Estimates only: a machine-learned model predicted what each named method would give, and no value below is a calculation or measurement. Some random noise has been added.

Here the best-site segregation energy (interface minus semiconductor interior) for a single Mo interstitial at the interface of Cu2As (relaxed from COD 1527863) on Si(001) (remark: an idealized interface) is given by ML-predicted r2SCAN as about -1.32 eV.
For the first-neighbour pair formed by the Zn interstitial and N on the O sublattice in SrTiO3 (remark: all defects neutral), we find the ML-predicted HSE06 defect-defect binding energy to be 3.3 eV.
As for Si (Fd-3m) containing a single Fe interstitial and an extra Ti atom between lattice sites as nearest neighbours, the neutral-state binding energy with ML-predicted HSE06 comes out at 1.4 eV.
The ML-predicted HSE06 value of the association energy (energy released on pairing, with all species neutral) for Cl occupying one O site next to Al substituting for Ti in TiO2 (I41/amd) is 3.76 eV.
For Mg occupying one Ge site adjacent to a single As atom replacing Ge in SiGe (F-43m), the ML-predicted HSE06 binding energy (energy released when two neutral defects form a neutral pair) is 1.5 eV.
The entry for a film of Co(0001) on molybdenum disilicide-type WSi2(001) with 9.7e14 H atoms per square centimetre at the interface (remark: this method has passed no lab check, and failed one on pairs that react) records the ML-predicted r2SCAN+rVV10 relaxed separation work as 2.7 J/m2.
For S substituting for Si at the amorphous Hf0.7Al0.3O1.59N0.18/SiGe(001) interface (remark: an idealized interface; a learned potential made the glass), the segregation energy expected from ML-predicted r2SCAN is about -1.1 eV.
For a system consisting of the Ni(001)/SrF2(111) (fluorite structure) boundary decorated with 1.3e15 atoms/cm² of S (remark: this method failed a lab check: a work of adhesion's change between two substrates), the ML-predicted r2SCAN+rVV10 relaxed work of separation is 0.4 J/m².
ML-predicted r2SCAN+rVV10 predicts the interfacial work of separation for TiN(001) in contact with WC-ended W2C(110) (ζ-Fe2N structure) across an interface containing a sheet density of 7.5e14 B atoms per cm² (remark: this method has passed no lab check, and failed one on pairs that react) to be 2.40 J/m2.
Estimated defect-pair binding energy for substitutional Se on the Si site immediately neighbouring the Cl interstitial in Si (remark: all defects neutral) (ML-predicted HSE06): 1.5 eV.
The predicted relaxed adhesion energy (work per area to split the interface, minimized over which surface keeps the impurity) for anti-anatase-type Mo2N(001) coated with Mo(110), with 0.62 ML of H at the boundary (remark: not checked against measurements), using ML-predicted r2SCAN, is 2.57 J/m2.
If you need the binding energy (separated minus paired, all defects neutral) for the 1NN complex of Ni substituting for Al with the Sr-on-La substitution in rhombohedral LaAlO3, ML-predicted HSE06 gives about 0.2 eV.
Turning to an extra Ta atom between lattice sites and an interstitial Hf atom in adjacent positions in the zinc-blende InP lattice, the ML-predicted HSE06 binding energy (separated minus paired, all defects neutral) amounts to 1.0 eV.
For a system consisting of litharge-type SnO with the S_O substitutional defect sitting right next to a single P atom replacing Sn, the ML-predicted HSE06 neutral binding energy (referenced to the two isolated neutral defects, positive if pairing is favoured) is 0.4 eV.
ML-predicted HSE06 puts the pair binding energy (energy of the isolated neutral defects minus that of the neutral pair) for a pair of adjacent defects in HfO2 (Pca21) comprising Na on the Hf sublattice and the Hf vacancy at about 0.4 eV.
Estimated pair binding energy (neutral charge states, negative if unbound) for an interstitial Ru atom directly beside substitutional Fe on the Si site in SiGe (ML-predicted HSE06): 2.1 eV.
The ML-predicted r2SCAN result for the relaxed separation work (lower of the values for leaving the impurity on the film or on the substrate) of TiN(001) in contact with polar orthorhombic hafnia-type HfO2(100) across an interface containing a sheet density of 4.7e14 C atoms per cm² (remark: not checked against measurements) is about 1.30 J/m2.
